Machine-learning estimates, not calculations

| Compound | Space group | System | Method | Remark | Result |
|---|---|---|---|---|---|
| 3C-SiC | - | complex of In on the C site and a N_i interstitial | ML-predicted HSE06 | - | pair binding energy for a Fermi level at mid-gap 1.08 eV |
| monoclinic HfO2 | - | interstitial Fe, q = 0 | surrogate r2SCAN | - | diffusion barrier 2.28 eV |
| α-Al2O3 | R-3c | Ag on the Al sublattice immediately neighbouring Re at a site normally held by Al | ML-estimated HSE06 | - | charge-conserving binding energy for Ag_Al(-2) + Re_Al(+1) → Ag_Al–Re_Al(-1) 1.17 eV |
| HfZrO4 | Pc | nearest-neighbour pair of the O_i defect and Re on the Hf sublattice, an ordered alloy | surrogate HSE06 | shallow levels aren't counted | (-2/-3) level measured from the valence band maximum 4.79 eV |
| monoclinic ZrO2 | P21/c | substitutional Mo on the Zr site next to Ga on the Zr sublattice | ML-predicted HSE06 | - | binding energy of the neutral pair 2.87 eV |
| rhombohedral LaAlO3 | - | extra Co atom between lattice sites in the first coordination shell of a single As atom replacing Al | ML-estimated HSE06 | shallow levels aren't counted | distance of the +5/+4 level below the conduction band 4.62 eV |
| In2O3 | - | -5 state of Na_In + V_In complex, bixbyite | ML-predicted HSE06 | - | diffusion barrier 1.95 eV |
| C | Fd-3m | La atom at an interstitial site, q = +1, diamond-cubic | ML-estimated HSE06 | - | energy barrier for diffusion (excluding formation) 3.43 eV |
| alpha-quartz SiO2 | P3221 | Sn substituting for Si and K at an interstitial site side by side | ML-predicted HSE06 | - | defect-pair binding energy for Sn_Si(0) + K_i(-1) → Sn_Si–K_i(-1) 3.42 eV |
| zincite (ZnO) | - | zinc atom at an interstitial site beside an extra, interstitial zinc atom | estimated HSE06 | - | binding energy with pair and constituents neutral -0.53 eV |
| bulk hexagonal BN | - | one C atom in place of a host B atom paired with interstitial K at nearest-neighbour distance | surrogate HSE06 | shallow levels aren't counted | position of the +2/+1 level above the VBM 2.23 eV |
| wurtzite AlN | - | I substituting for N beside Cl on the N site | ML-HSE06 | - | complex binding energy, Cl_N(0) + I_N(0) → Cl_N–I_N(0) 0.45 eV |
| 2H-MoS2 | - | Sn at a site normally held by Mo in the first coordination shell of C at an interstitial site | ML-HSE06 | - | binding energy (positive if they attract) (Sn_Mo(-2) + C_i(+1) → Sn_Mo–C_i(-1)) 1.52 eV |
| zinc-blende AlAs | - | nearest-neighbor pair of an extra, interstitial H atom and a F_i interstitial | ML-predicted HSE06 | - | complex binding energy for total charge 0 1.07 eV |
| sinoite (Si2N2O) | - | P at an O site beside Ga at a N site | estimated HSE06 | - | binding energy for Ga_N(+2) + P_O(+1) → Ga_N–P_O(+3) 1.15 eV |
| β-Si3N4 | - | Ca at a Si site next to substitutional Li on the Si sublattice | ML-estimated HSE06 | - | binding energy associated with Ca_Si(-2) + Li_Si(-2) → Ca_Si–Li_Si(-4) -1.13 eV |
| rutile TiO2 | - | Nb_Ti-Sc_Ti complex | estimated HSE06 | shallow levels aren't counted | +2/+1 level relative to the VBM 0.28 eV |
| β-Ga2O3 | - | V_Ga-C_i pair | ML-predicted HSE06 | shallow levels aren't counted | transition level above valence band (0/-1) 2.1 eV |